Formula	Symmetry	System	Theory	Result
tetragonal Ag2BeSiSe4	No. 82	temperature: 300	ML-DFT (r2SCAN)	mean lattice thermal conductivity with one isotope of each element at 300 K by the Boltzmann equation in r2SCAN 0.8 W/(m K)
triclinic LiW2O4I2Br3	No. 2	temperature: 300	ML-r2SCAN+rVV10	mean lattice thermal conductivity with one isotope of each element at 300 K by the Boltzmann equation in r2SCAN 2.8 W/(m K)
Mg2B3AlSe8	R-3m	-	ML-DFT (r2SCAN)	mean lattice thermal conductivity with one isotope of each element at 300 K by the Boltzmann equation in r2SCAN 5 W/(m K)
triclinic CaSiO3 (calcium metasilicate)	No. 2	temperature: 300	ML-DFT (r2SCAN)	mean lattice thermal conductivity with one isotope of each element at 300 K by the Boltzmann equation in r2SCAN 4 W/(m K)
orthorhombic Rb2TeP2	No. 72	-	ML-r2SCAN+rVV10	mean lattice thermal conductivity with one isotope of each element at 300 K by the Boltzmann equation in r2SCAN 0.7 W/(m K)
hexagonal CeOCl2	No. 194	-	ML-r2SCAN+rVV10	mean lattice thermal conductivity with one isotope of each element at 300 K by the Boltzmann equation in r2SCAN 4 W/(m K)
orthorhombic Sm2SnS5 (samarium tin sulfide)	No. 55	at 300 K	ML-DFT (r2SCAN)	isotopically pure lattice thermal conductivity 3 W/(m K)
tetragonal FeScTeO6	No. 102	at 300 K	ML-r2SCAN+U	isotopically pure lattice thermal conductivity 15 W/(m K)
PbLa2S4	Fd-3m	at 300 K	ML-r2SCAN+rVV10	isotopically pure lattice thermal conductivity 1.9 W/(m K)
tetragonal Ca2CuTeO6	No. 87	at 300 K	ML-DFT (r2SCAN)	isotopically pure lattice thermal conductivity 4 W/(m K)
rhombohedral Sr3NbO7F3	No. 166	at 300 K	ML-r2SCAN+rVV10	isotopically pure lattice thermal conductivity 1.7 W/(m K)
rhombohedral ordered Zn2Ge0.5Si0.5S2	No. 160	temperature: 300	ML-DFT (r2SCAN)	mean lattice thermal conductivity with one isotope of each element at 300 K by the Boltzmann equation in r2SCAN 22 W/(m K)
monoclinic KSi2P3	No. 15	-	ML-r2SCAN+rVV10	mean lattice thermal conductivity with one isotope of each element at 300 K by the Boltzmann equation in r2SCAN 2.9 W/(m K)
orthorhombic Rb6TlCu2Tc2O10	No. 63	at 300 K	ML-DFT (r2SCAN)	isotopically pure lattice thermal conductivity 0.8 W/(m K)
monoclinic CsMgSi7P2	No. 6	-	ML-DFT (r2SCAN)	mean lattice thermal conductivity with one isotope of each element at 300 K by the Boltzmann equation in r2SCAN 7 W/(m K)
CsFe(SO4)2	P-3	at 300 K	ML-r2SCAN+U	isotopically pure lattice thermal conductivity 1.6 W/(m K)
tetragonal Ca2InSbN4	No. 121	temperature: 300	ML-DFT (r2SCAN)	mean lattice thermal conductivity with one isotope of each element at 300 K by the Boltzmann equation in r2SCAN 17 W/(m K)
monoclinic Sr2NiRhO6 (strontium nickel rhodium oxide)	No. 14	at 300 K	ML-DFT (r2SCAN)	isotopically pure lattice thermal conductivity 2.8 W/(m K)
tetragonal DyZnAsO	No. 129	temperature: 300	ML-DFT (r2SCAN)	mean lattice thermal conductivity with one isotope of each element at 300 K by the Boltzmann equation in r2SCAN 6 W/(m K)
cubic pyrochlore calcium pyrotantalate	-	at 300 K	ML-DFT (r2SCAN)	isotopically pure lattice thermal conductivity 4 W/(m K)
monoclinic Yb4V3PO16	No. 15	at 300 K	ML-DFT (r2SCAN)	isotopically pure lattice thermal conductivity 2.8 W/(m K)
tetragonal Ni3In2Cr12S24 (nickel indium chromium sulfide)	No. 119	at 300 K	ML-DFT (r2SCAN)	isotopically pure lattice thermal conductivity 8 W/(m K)
cubic Cs2TeCl6 (cesium tellurium chloride)	No. 225	at 300 K	ML-r2SCAN+rVV10	isotopically pure lattice thermal conductivity 0.6 W/(m K)
trigonal ordered Ba0.5Sr0.5Fe2O4	No. 162	at 300 K	ML-r2SCAN+U	isotopically pure lattice thermal conductivity 1.6 W/(m K)